Estimates for ideal, clean interfaces

{"formula": "I-43m Pd16S7(110) on Pnnm CaBr2(010)", "xc": "estimated r2SCAN+rVV10", "remark": "this method failed a lab check: work of separation", "work per unit area to separate the interface into two free surfaces [J/m2]": 0.71}